Machine-learning estimates, not calculations

Crystal	Theory	Work of separation [J/m²]
film of FeB-type ZrGe (001) on orthorhombic MoP2 (010)	surrogate r2SCAN+rVV10	1.7
film of CaCu5-type ThIr5 (11-21) on bcc W (110)	surrogate r2SCAN+rVV10	5.4
Cmce CoGe2(110) on Pmmn Cu3Sn(100)	surrogate r2SCAN+rVV10	2.3
film of hexagonal Ti (10-10) on orthorhombic Cu2SnTe3 (010)	surrogate r2SCAN+rVV10	2.8